Estimates for ideal, clean interfaces

formula & theory & remark & work of separation [J/m²] \\
\hline
ZrMo$_2$(100) on a Ba$_3$GeO(010) substrate & ML-predicted r2SCAN+rVV10 & this method failed a lab check: work of separation & 1.82 \\